Approximate values from a learned model for real and hypothetical materials:

According to ML-r2SCAN+rVV10, Be3TeSe2 (space group Pmmn) has a cohesive energy of 3.94 eV/atom.
At the ML-r2SCAN level, HfAlAu (space group Cmcm) shows a cohesive energy of 5.01 eV/atom.
At the ML-r2SCAN level, Ni7In3 (space group C2/m) shows a cohesive energy of 4.01 eV/atom.
According to ML-r2SCAN+rVV10, MoIr4WO14 (space group P21) has a cohesive energy of 5.70 eV/atom.